Estimates for ideal, clean interfaces

NiAs(10-10) (P6_3/mmc)/Hf3Si2(110) (P4/mbm) by surrogate r2SCAN+rVV10 -> work of separation per unit area 4.23 J m-2
RbCaF3(110) (Pm-3m)/CdTe(100) (F-43m) by surrogate r2SCAN+rVV10 -> work of separation per unit area 0.45 J m-2
FeNi(101) (P4/mmm)/YSi2(10-11) (P6/mmm) by surrogate r2SCAN+rVV10 -> work of separation per unit area 2.98 J m-2
FeNi3(100) (Pm-3m)/Cs2PbCl6(100) (Fm-3m) by surrogate r2SCAN+rVV10 (remark: this method failed a lab check: work of separation) -> work of separation per unit area 0.56 J m-2